compound; method; Schottky barrier Φn [eV]
Cd(0001) deposited on K2NiF4-structured Sr2TiO4(001); ML-r²SCAN+rVV10 with HSE06 band edges; 0.87
CoAl(110) on Li2O(110) (antifluorite structure); ML-r²SCAN+rVV10 with HSE06 band edges; 3.44
Ta(110) deposited on rock salt-structured NaF(110); ML-r²SCAN+rVV10 with HSE06 band edges; 1.91
CuPd(110) on LaAlO3(10−10) (rhombohedral perovskite structure); ML-r²SCAN+rVV10 with HSE06 band edges; 2.28
Zn(0001) deposited on Sr-ended orthorhombic perovskite-structured SrHfO3(101); ML-r²SCAN+rVV10 with HSE06 band edges; 2.38
Ti(0001) deposited on B-type pentoxide-structured Nb2O5(111); ML-r²SCAN+rVV10 with HSE06 band edges; 0.33
Au(111) deposited on wurtzite-structured GaN(11−20); ML-r²SCAN+rVV10 with HSE06 band edges; 1.45
Os(0001) deposited on orthorhombic perovskite-structured CaZrO3(001); ML-r²SCAN+rVV10 with HSE06 band edges; 2.06